However they are worded, all statements below give machine-learned estimates of the named method's results, not calculations or measurements. Some random noise has been added.

Checked the ML-estimated hybrid DFT (HSE06) total complex binding energy (summed formation energies of the neutral constituents minus that of the neutral cluster) for a vacant site bordered by one S and two B in substitutional positions in diamond cubic silicon and got about 4.1 eV.
In the ML-estimated hybrid DFT (HSE06) description of the iron interstitial trapped by the vacancy-centred Be4V cluster in diamond-cubic Ge (No. 227), the incremental binding energy (separate cluster and interstitial minus the combined complex, all neutral) is about 2.1 eV.
Within ML-estimated hybrid DFT (HSE06), the E_bind (positive = bound) for neutral pair from neutral constituents for a Pt–Se defect pair (Pt_{Ge}–Se_{Ge}) in zinc blende Si₀.₅Ge₀.₅ (F4̄3m, #216, ordered alloy phase) comes to 1.4 eV.
Note on the complex formed when the W_i defect joins a monovacancy with four Te substituted in its first shell in diamond cubic Si (Fd-3m): sequential binding energy (energy with which the preformed neutral cluster holds one further neutral interstitial) with ML-estimated hybrid DFT (HSE06) is 0.5 eV.
Within the ML-estimated hybrid DFT (HSE06) approximation, the total vacancy-dopant binding energy for the AsIn3V cluster in diamond-cubic Ge (Fd-3m) (remark: all defects neutral) takes the value about 4.33 eV.
The ML-estimated hybrid DFT (HSE06) data give the association energy (neutral defects, energy released on pairing) for the (Zr_{Si}–Ba_{Ge}) defect complex in zinc blende GeSi (F-43m, #216, an ordered alloy) as 2.66 eV.
This section concerns a vacancy of Ge next to interstitial Co in zinc-blende SiGe (F-43m, an ordered alloy), whose binding energy (positive if they attract) (between neutral defects) in ML-estimated hybrid DFT (HSE06) is 3.7 eV.
For the Bi4V cluster in diamond-cubic germanium with iron at an interstitial site attached, we find the ML-estimated hybrid DFT (HSE06) trap binding energy (last interstitial only, all species neutral, positive if trapped) to be 0.6 eV.
ML-estimated hybrid DFT (HSE06) interstitial detachment energy (cost of moving the added interstitial far from the cluster, all species neutral) for interstitial silver held at the vacancy-dopant cluster ZnV in diamond cubic Si (Fd-3m): 4.3 eV.
[ML-estimated hybrid DFT (HSE06)] The vacancy-dopant cluster binding energy (amount by which the neutral cluster lies below all its isolated neutral parts) for a vacancy decorated with two N and two Se on adjacent substitutional sites in Si (silicon) is 10.3 eV.
If ML-estimated hybrid DFT (HSE06) is used for lithium on a lattice site next to titanium on a lattice site in Si-I, the resulting binding energy (positive if they attract) (between neutral defects) is about 2.2 eV.
Based on ML-estimated hybrid DFT (HSE06), the binding energy (positive if they attract) (between neutral defects) for a tungsten-for-germanium substitution next to the manganese interstitial in zinc-blende Si0.5Ge0.5 (No. 216, long-range-ordered alloy) is estimated at about 1.8 eV.
For a defect pair of Cu incorporated on the Si sublattice and Be incorporated on the Ge sublattice in zinc-blende Si0.5Ge0.5 (ordered mixed crystal), ML-estimated hybrid DFT (HSE06) gives the binding energy of the complex for neutral pair from neutral constituents (positive means attraction) as 0.5 eV.
Q: What is the ML-estimated hybrid DFT (HSE06) binding energy (positive if they attract) (between neutral defects) for a defect pair of a bismuth-on-germanium substitution and a boron interstitial in zinc blende Si0.5Ge0.5 (F-43m, ordered alloy)? A: 0.76 eV.
Note on Na on a lattice site adjacent to Y on a lattice site in silicon-I: binding energy (positive if they attract) (between neutral defects) with ML-estimated hybrid DFT (HSE06) is 3.0 eV.
In the case of In on Si's site next to Se on Ge's site in zinc-blende SiGe (F-43m, an ordered alloy), the binding energy (positive if they attract) (between neutral defects) from ML-estimated hybrid DFT (HSE06) is about 2.2 eV.
